Surrogate-model predictions

beta-Ga2O3 in C2/m, Cu on Ga's site next to W on Ga's site by ML-hybrid DFT (HSE06) (remark: shallow levels aren't counted) → transition level above valence band (+3/+2) 0.59 eV
α-Al2O3 in R-3c, Fe on Al's site next to Sc on Al's site by surrogate hybrid DFT (HSE06) (remark: shallow levels aren't counted) → transition level above valence band (+1/0) 1.21 eV
AlN, Mo_{Al}–Zr_{Al} pair by surrogate hybrid DFT (HSE06) (remark: shallow levels aren't counted) → transition level above valence band (+3/+2) 1.32 eV
diamond (C), Mg_{C}–Co_{i} pair by surrogate hybrid DFT (HSE06) (remark: shallow levels aren't counted) → transition level above valence band (0/-1) 2.45 eV
rutile GeO2 in P42/mnm, potassium interstitial defect adjacent to a vanadium interstitial defect by ML-predicted hybrid DFT (HSE06) (remark: shallow levels aren't counted) → transition level above valence band (+3/+2) 2.39 eV
α-quartz SiO2 in P3221, Cr_{i}–H_{i} pair by surrogate hybrid DFT (HSE06) (remark: shallow levels aren't counted) → transition level above valence band (0/-1) 6.6 eV
monoclinic HfO2 in P21/c, K_{Hf}–O_{i} pair by ML-hybrid DFT (HSE06) (remark: shallow levels aren't counted) → transition level above valence band (+1/0) 1.09 eV
molybdenite (MoS2) in P63/mmc, Vac_{S}–Mn_{i} pair by surrogate hybrid DFT (HSE06) (remark: shallow levels aren't counted) → transition level above valence band (+1/0) 0.71 eV
HfZrO4 in Pc, Be on Hf's site next to interstitial H, an ordered alloy by estimated hybrid DFT (HSE06) (remark: shallow levels aren't counted) → transition level above valence band (-1/-3) 4.61 eV
BN in F-43m, Ga_{B}–P_{B} pair by ML-predicted hybrid DFT (HSE06) (remark: shallow levels aren't counted) → transition level above valence band (+1/0) 4.34 eV
rutile SnO2, Al_{Sn}–Cl_{O} pair by ML-hybrid DFT (HSE06) (remark: shallow levels aren't counted) → transition level above valence band (+3/+1) 0.2 eV
zinc-blende ZnS in F-43m, Ca on Zn's site next to a vacancy of S by surrogate hybrid DFT (HSE06) (remark: shallow levels aren't counted) → transition level above valence band (-1/-2) 3.19 eV
Si, Mn_{i}–Mn_{i} pair by estimated hybrid DFT (HSE06) (remark: shallow levels aren't counted) → transition level above valence band (+2/+1) 0.69 eV
InP, Ag_{In}–Sr_{In} pair by ML-predicted hybrid DFT (HSE06) (remark: shallow levels aren't counted) → transition level above valence band (0/-1) 0.21 eV
4H-SiC in P63mc, Ga_{Si}–N_{i} pair by ML-hybrid DFT (HSE06) (remark: shallow levels aren't counted) → transition level above valence band (+1/0) 0.53 eV
GaN, Fe_{Ga}–Mn_{i} pair by estimated hybrid DFT (HSE06) (remark: shallow levels aren't counted) → transition level above valence band (+1/0) 2.21 eV
zircon-type HfSiO4, Ge_{Si}–Ni_{i} pair by ML-estimated hybrid DFT (HSE06) (remark: shallow levels aren't counted) → transition level above valence band (+1/0) 3.41 eV
zinc-blende SiGe in F-43m, Pd on Si's site next to Sn on Ge's site, an ordered alloy by ML-predicted hybrid DFT (HSE06) (remark: shallow levels aren't counted) → transition level above valence band (+1/0) 0.11 eV
m-ZrO2, oxygen vacancy defect adjacent to a vanadium interstitial defect by ML-estimated hybrid DFT (HSE06) (remark: shallow levels aren't counted) → transition level above valence band (+3/+2) 3.28 eV
zircon-type ZrSiO4, C_{O}–Fe_{Zr} pair by ML-predicted hybrid DFT (HSE06) (remark: shallow levels aren't counted) → transition level above valence band (-2/-3) 4.59 eV
bixbyite In2O3, Si_{O}–Ti_{In} pair by ML-hybrid DFT (HSE06) (remark: shallow levels aren't counted) → transition level above valence band (+5/+3) 1.55 eV
cubic Y2O3 in Ia-3, As on O's site next to interstitial H by surrogate hybrid DFT (HSE06) (remark: shallow levels aren't counted) → transition level above valence band (+4/+2) 1.5 eV
GaP, sodium atom occupying a gallium lattice site adjacent to a vanadium interstitial defect by ML-estimated hybrid DFT (HSE06) (remark: shallow levels aren't counted) → transition level above valence band (0/-1) 1.41 eV
beta-Si3N4 in P63/m, Ca on Si's site next to Y on Si's site by ML-predicted hybrid DFT (HSE06) (remark: shallow levels aren't counted) → transition level above valence band (-1/-2) 1.98 eV
wurtzite ZnO in P63mc, Sb on Zn's site next to interstitial K by estimated hybrid DFT (HSE06) (remark: shallow levels aren't counted) → transition level above valence band (+4/+3) 1.12 eV
GaAs, W_{Ga}–W_{Ga} pair by surrogate hybrid DFT (HSE06) (remark: shallow levels aren't counted) → transition level above valence band (+1/0) 0.8 eV
rhombohedral perovskite LaAlO3, Ca_{La}–S_{O} pair by estimated hybrid DFT (HSE06) (remark: shallow levels aren't counted) → transition level above valence band (+1/-1) 1.76 eV
CdTe, Mn_{Cd}–Sn_{Cd} pair by estimated hybrid DFT (HSE06) (remark: shallow levels aren't counted) → transition level above valence band (+2/+1) 0.73 eV
2H-WSe2, Fe_{i}–O_{i} pair by ML-predicted hybrid DFT (HSE06) (remark: shallow levels aren't counted) → transition level above valence band (+2/+1) 0.46 eV
cubic BAs in F-43m, As on B's site next to Li on B's site by ML-hybrid DFT (HSE06) (remark: shallow levels aren't counted) → transition level above valence band (+1/0) 0.23 eV